Machine-learning estimates, not calculations

Formula; Method; Work of separation (WoS) [J/m2]
Mo2C(010)/Zn(0001) junction; ML-r2SCAN+rVV10; 2.96